Ag(110)/cubic GaN(110), coincidence cell 2 was studied in ML-r2SCAN+rVV10 with HSE06 band edges (remark: this method failed a lab check), where its φ$_{Bp}$ equals 1.93 eV.
triclinic Ga1 Pt4 Ti3 (space group P-1) was studied in ML-r²SCAN, where its elastic modulus c$_{12}$ equals 156 GPa.